Learned estimates of DFT results for materials that may not exist

* triclinic KBaLiAs2Pb [P-1]: ML-r²SCAN+rVV10 average volume per atom 29.1 A^3/atom
* cubic Zr8C7N [P4_332]: ML-r²SCAN average volume per atom 13.0 A^3/atom
* Ca3AcTl2ZnRh2 [P3]: ML-r²SCAN average volume per atom 25.6 A^3/atom
* tetragonal titanium tantalum nitride Ti2Ta2N3 [I4/mmm]: ML-GGA-PBEsol average volume per atom 10.9 A^3/atom